Machine-learning estimates for real and hypothetical materials:

ML-DFT-r2SCAN predicts that CaMgPtGa [C2/m] has a colour CIELAB (L*) of 80.2.